Surrogate-model predictions

Formula	Symmetry	Case	Theory	Migration barrier [eV]
bulk 2H-WSe$_{2}$	P6$_{3}$/mmc	Pd diffusing interstitially, net charge 0	surrogate r2SCAN	0.99
CdTe	-	Mn diffusing interstitially, triply positive	ML-estimated r2SCAN	0.88
AlAs	-	diffusion of Al-site La via Al vacancies, triply negative	estimated HSE06	2.38
hexagonal La$_{2}$O$_{3}$	P-3m1	Be diffusing interstitially, net charge 0	surrogate r2SCAN	1.07
ZnO	-	vanadium diffusing interstitially, singly positive	surrogate HSE06	1.21
Y2O3	Ia-3	Co migration by the interstitial mechanism, bixbyite, charge +2	ML-estimated r2SCAN	1.18
zinc-blende ZnS	F-43m	diffusion of S-site Se via S vacancies, net charge 0	estimated HSE06	2.79
Pt	Fm-3m	vanadium migration by the vacancy mechanism, fcc, on Pt's site, paired with a vacancy of Pt	estimated r2SCAN	1.2
θ-Al$_{2}$O$_{3}$	C2/m	Ni diffusing interstitially, singly positive	estimated r2SCAN	0.13
Sc2O3	Ia-3	F migration by the interstitial mechanism, bixbyite, charge +1	surrogate r2SCAN	2.28
InP	-	Ni diffusing interstitially, net charge 0	estimated HSE06	0.67
tetragonal ZrO$_{2}$	P4$_{2}$/nmc	Mg diffusing interstitially, doubly positive	ML-predicted r2SCAN	2.09
rhombohedral LaAlO$_{3}$	R-3c	As diffusing interstitially, singly negative	ML-estimated r2SCAN	1.02
rhombohedral YOF	R-3m	diffusion of Y-site La via Y vacancies, triply negative	ML-estimated HSE06	3.13
monoclinic HfO$_{2}$	P2$_{1}$/c	diffusion of O-site Te via O vacancies, net charge 0	ML-HSE06	3.34
TiN	-	diffusion of N-site Ag via N vacancies	ML-estimated r2SCAN	3.63
C54 TiSi$_{2}$	Fddd	diffusion of Si-site Nb via Si vacancies	surrogate r2SCAN	1.54
rhombohedral LiTaO$_{3}$	R3c	Sn diffusing interstitially, net charge +4	ML-estimated r2SCAN	3.03
Cu2O	Pn-3m	Ag migration by the interstitial mechanism, cuprite, charge +1	ML-r2SCAN	0.31
Ge	-	diffusion of Ge-site Nb via Ge vacancies, net charge 0	surrogate r2SCAN	1.45
ZnTe	-	vanadium diffusing interstitially, singly positive	ML-predicted HSE06	0.92
β-Si$_{3}$N$_{4}$	P6$_{3}$/m	Mn diffusing interstitially, singly positive	surrogate HSE06	0.2
orthorhombic Si$_{2}$N$_{2}$O	Cmc2$_{1}$	In diffusing interstitially, triply positive	estimated r2SCAN	0.96
fluorite-type NiSi$_{2}$	Fm-3m	H diffusing interstitially	ML-predicted r2SCAN	0.59